Learned estimates of DFT results:

[ML-DFT (r2SCAN)] amorphous tantalum barium titanium hafnium oxide (Ta₀.₄₄Ba₀.₂Ti₀.₁₈Hf₀.₁₈O₂.₀₂) (remark: a learned potential made the glass): static dielectric constant = 18.0
[ML-DFT (r2SCAN)] a-S-Se-In-Si (30 at.% Se, 25 at.% In and 13 at.% Si, balance S) (remark: a learned potential made the glass): static dielectric constant = 12.5
[ML-DFT (r2SCAN)] a-Te-Sb-Si (24 at.% Sb and 19 at.% Si, balance Te) (remark: a learned potential made the glass): static dielectric constant = 21.1
[ML-DFT (r2SCAN)] amorphous zinc boron oxide (Zn₀.₇₂B₀.₂₈O₁.₁₄) (remark: a learned potential made the glass): static dielectric constant = 10.1
[ML-DFT (r2SCAN)] amorphous tantalum aluminum niobium oxide (Ta₀.₅₂Al₀.₂₇Nb₀.₂₁O₂.₂₃) (remark: a learned potential made the glass): static dielectric constant = 15.2
[ML-DFT (r2SCAN)] amorphous Fe48Si31Sr21 oxide (remark: a learned potential made the glass): static dielectric constant = 9.9
[ML-DFT (r2SCAN)] a-Ca₂₃.₄Si₂₂.₅O₂₆N₂₈.₂ (remark: a learned potential made the glass): static dielectric constant = 11.8
[ML-DFT (r2SCAN)] amorphous Ta52Zn22Ge19Y7 oxide (remark: a learned potential made the glass): static dielectric constant = 15.4
[ML-DFT (r2SCAN)] amorphous hafnium tungsten strontium yttrium oxide (Hf₀.₆₆W₀.₁₆Sr₀.₀₉Y₀.₀₉O₂.₀₂₅) (remark: a learned potential made the glass): static dielectric constant = 16.7
[ML-DFT (r2SCAN)] amorphous Hf71Ta12Zr10Al7 oxide (remark: a learned potential made the glass): static dielectric constant = 19.1
[ML-DFT (r2SCAN)] amorphous B51Al49 oxynitride with 23% N (remark: a learned potential made the glass): static dielectric constant = 6.59
[ML-DFT (r2SCAN)] amorphous 57SnO2·38TiO2·5HfO2 (remark: a learned potential made the glass): static dielectric constant = 18.3